These calculated values have been blurred a little, so none is exact.

Question: For B_Si in the film at the a-Ti0.50Si0.50/Si interface (sample 1, site 4, neighbors: 7 Ti, 2 Si), what is the segregation energy E_seg from the bulk in approximate r2SCAN (VASP, relaxed)? Answer: about -1.10 eV.
Modelling substitutional As on Si site 1 of plane 4, with 4 Si nearest neighbors, in sample 1 of an amorphous Zr0.50Si0.50 contact to Si with approximate r2SCAN (VASP, relaxed, k points: 4), one finds that the segregation energy E_seg from the bulk is -0.5 eV.
This section concerns In_Si at the a-Ti0.33(Si,Ge)0.67/Si0.5Ge0.5 contact (sample 4, plane 3, site 1, neighbours: 3 Ge, 1 Si), whose segregation energy E_seg from the bulk in approximate r2SCAN (Ansatz, on VASP's structure, spin orbit: False) is about -0.61 eV.
Method: approximate r2SCAN (VASP, relaxed, force limit: 0.01); property: segregation energy E_seg from the bulk; structure: As for Si in plane 1 (site 1, with 4 Si as neighbours) at a contact of amorphous Y0.33Si0.67 on Si, sample 4; value: about -0.5 eV.
At the approximate HSE06 (VASP, unrelaxed, k points: 2) level, the segregation energy E_seg from the bulk for substitutional P on Si site 2 of plane 2, with 4 Si nearest neighbors, in sample 2 of an amorphous Ni0.50Si0.50 contact to Si is about -0.89 eV.
For B_Si at the a-Ti0.33(Si,Ge)0.67/Si0.5Ge0.5 contact (sample 2, plane 1, site 1, neighbours: 2 Ge, 2 Si), the segregation energy E_seg from the bulk at the approximate r2SCAN (Ansatz, on VASP's structure, k points: 4) level of theory is 0.08 eV.
Density functional theory with approximate r2SCAN (Ansatz, on VASP's structure, k points: 4) puts the segregation energy E_seg from the bulk for sample 2 of the junction between amorphous Ti0.50Ge0.50 and the underlying Ge with one In atom in an interstice of the film (site 3, coordination shell of 2 Ti and 8 Ge) at about -0.01 eV.
If you need the segregation energy E_seg from the bulk for As for Si in plane 5 (site 1, with 4 Si as neighbours) at a contact of amorphous Ti0.50Si0.50 on Si, wide sample 1, approximate r2SCAN (VASP, relaxed, k points: 3) gives about -0.52 eV.
System: Ga substituting for Si in atomic layer 1 of the interface between amorphous Ti0.33Si0.67 and Si (site 3, coordinated by 2 Ti and 4 Si, sample 2); functional: approximate HSE06+SOC; segregation energy E_seg from the bulk: about -1.48 eV.
This section concerns S for Ge in the film (site 2, with 2 Ni and 3 Ge as neighbours) at a contact of amorphous Ni0.50Ge0.50 on Ge, sample 3, whose segregation energy E_seg from the bulk in approximate r2SCAN (Ansatz, on VASP's structure) is about -1.61 eV.
Turning to substitutional B on Si site 1 of plane 3, with 4 Si nearest neighbors, in sample 3 of an amorphous Hf0.50Si0.50 contact to Si, the approximate r2SCAN (VASP, relaxed, spin orbit: False) segregation energy E_seg from the bulk amounts to about -1.2 eV.
Q: What is the approximate r2SCAN (VASP, relaxed) segregation energy E_seg from the bulk for Ga_Si at the a-Ti0.50(Si,Ge)0.50/Si0.5Ge0.5 contact (sample 11, plane 1, site 1, neighbours: 2 Ge, 2 Si)? A: -0.5 eV.
Approximate HSE06+SOC | substitutional B on Ge site 5 in plane 1 of the Si0.5Ge0.5/amorphous Ti0.50(Si,Ge)0.50 interface (4 Ti and 2 Ge neighbors, wide sample 9) | segregation energy E_seg from the bulk | 0.31 eV
[approximate HSE06+SOC] The segregation energy E_seg from the bulk for P substituting for Ge in plane 3 (site 3, 3 Ge and 1 Si neighbors) at the a-Ti0.33(Si,Ge)0.67/Si0.5Ge0.5 interface, sample 3 is about -0.4 eV.
For Al for Si in plane 3 (site 1, with 4 Si as neighbours) at a contact of amorphous Ti0.50Si0.50 on Si, sample 11, the approximate r2SCAN (VASP, relaxed) segregation energy E_seg from the bulk is -0.61 eV.
System: substitutional As on Si site 1 of plane 3, with 4 Si nearest neighbors, in sample 2 of an amorphous Ti0.33Si0.67 contact to Si; functional: approximate r2SCAN (VASP, relaxed, k points: 4); segregation energy E_seg from the bulk: about -0.26 eV.
This section concerns Sb for Ge in plane 4 (site 4, with 3 Ge and 1 Si as neighbours) at a contact of amorphous Ti0.50(Si,Ge)0.50 on Si0.5Ge0.5, sample 3, whose segregation energy E_seg from the bulk in approximate r2SCAN (VASP, relaxed, spin orbit: False) is -0.75 eV.
